These calculated values have been blurred a little, so none is exact

Formula	Space group	Case	Theory	Remark	Result
cubic BN	-	nearest-neighbour configuration of the S_N substitutional defect and Si substituting for B	approximate HSE06	-	binding energy (positive if they attract) (S_N(+1) + Si_B(0) → S_N–Si_B(+1)) -0.55 eV
cubic GaAs	-	Se occupying one As site paired with S at a site normally held by As at nearest-neighbour distance	approximate HSE06	-	charge-conserving binding energy for S_As(+1) + Se_As(+1) → S_As–Se_As(+2) -0.36 eV
monoclinic HfO2	-	Sn substituting for Hf paired with W at a Hf site	approximate HSE06	-	position of the +2/+1 level above the VBM 2.64 eV
corundum (Al2O3)	-	C on the O sublattice with N occupying one O site as its nearest neighbour	approximate HSE06	-	binding energy of the +2 complex 3.1 eV
CuAu-type InGaAs2	-	nearest-neighbour pair of Sn substituting for In and substitutional Zn on the Ga site, an ordered alloy	approximate HSE06	-	neutral binding energy 1.07 eV
wurtzite BeO	P63mc	Li at a Be site paired with Li at a Be site	approximate HSE06	-	ε(-1/-2) measured down from the conduction band edge 7.54 eV
diamond cubic Si	-	In_Si-Cu_i pair	approximate HSE06	at or just beyond a band edge in HSE06	transition level above valence band (+1/0) -0.06 eV
LiTaO3	R3c	interstitial Hf diffusion, rhombohedral, charge +4	approximate r2SCAN	-	migration barrier (within the (0 0 1) plane) 4.47 eV
bulk 2H-WSe2	-	interstitial Zn [0]	approximate HSE06	-	hopping barrier for long-range diffusion (within the (0 0 1) plane) 1.17 eV
3C-SiC	F-43m	C vacancy and the C monovacancy side by side	approximate HSE06	-	binding energy (positive if they attract) (v_C(+1) + v_C(+2) → v_C–v_C(+3)) -0.3 eV
monoclinic ZrO2	P21/c	C_O-Nb_Zr pair	approximate HSE06	-	neutral-state association energy 1.74 eV
HfZrO4	Pc	K migration by the interstitial mechanism, ordered ferroelectric, charge +1	approximate r2SCAN	-	rate-limiting migration barrier (along [0 0 1]) 1.33 eV
zinc-blende AlAs	F-43m	1NN complex of the Te_As substitutional defect with the Te-on-As substitution	approximate HSE06	the host may rearrange around Te_As–Te_As(0)	binding energy of the complex formed via Te_As(+1) + Te_As(+1) + 2 e⁻ → Te_As–Te_As(0) -0.1 eV
β-Si3N4	-	P at a site normally held by Si directly beside the P_Si substitutional defect	approximate HSE06	some electrons of P_Si–P_Si(-4) may be the host's own; P_Si–P_Si(-4) may not be converged; some electrons of P_Si(-3) may be the host's own	binding energy (positive if they attract) (P_Si(-3) + P_Si(-1) → P_Si–P_Si(-4)) -0.45 eV
molybdenite (MoS2)	P63/mmc	sulfur vacancy beside selenium substituting for sulfur	approximate HSE06	-	stabilization energy of the pair in Se_S(0) + v_S(0) → Se_S–v_S(0) 0.03 eV
beta-Ga2O3	C2/m	nearest-neighbour pair of F substituting for O and Li on the Ga sublattice	approximate HSE06	-	binding energy (positive if they attract) (F_O(+1) + Li_Ga(0) → F_O–Li_Ga(+1)) 1.41 eV
CdTe	F-43m	P on the Te site paired with a Te vacancy, q = +1, zinc-blende	approximate HSE06	-	hopping barrier for long-range diffusion (in all three dimensions) 1.77 eV
diamond-cubic Ge	Fd-3m	N at a site normally held by Ge paired with substitutional B on the Ge site at nearest-neighbour distance	approximate HSE06	-	pair binding energy at total charge -4 -0.57 eV
B4 ZnO	-	In occupying one Zn site paired with Ag at a site normally held by Zn at nearest-neighbour distance	approximate HSE06	-	charge-neutral pair binding energy 1.87 eV
bixbyite In2O3	-	nearest-neighbour configuration of W on the In sublattice and Ge substituting for In	approximate HSE06	-	binding energy, neutral complex from neutral partners 0.21 eV
hexagonal La2O3	P-3m1	Al on La's site next to a vacancy of La	approximate HSE06	Al_La–v_La can rearrange into a lower defect	binding energy (positive if they attract) (Al_La(0) + v_La(-3) → Al_La–v_La(-3)) 0.54 eV
zircon-type ZrSiO4	-	Al_Si substitution paired with a missing O atom	approximate HSE06	-	E_B (neutral) 3.41 eV
SrTiO3	-	C_O bound to a nearest-neighbour O vacancy with charge 0, tetragonal	approximate HSE06	-	hopping barrier for long-range diffusion (in all three dimensions) 2.19 eV
wurtzite AlN	-	S on N's site next to a vacancy of Al	approximate HSE06	S_N–v_Al can rearrange into a lower defect; v_Al can rearrange into a lower defect	defect-pair binding energy for S_N(+1) + v_Al(0) → S_N–v_Al(+1) 2.06 eV